Estimated by a model fitted to DFT

With ML-predicted r2SCAN+rVV10, we obtain for a La(001) coating on Ti2N(111) (remark: this method has passed no lab check, and failed one on pairs that react) a work of interfacial separation per unit area of 2.05 J/m2.

With ML-predicted r2SCAN+rVV10, we obtain for an I4/mcm Fe2B(001)/P21/c HfO2(10-1) junction (remark: this method failed a lab check: work of separation) an interface separation energy of 1.68 J/m2.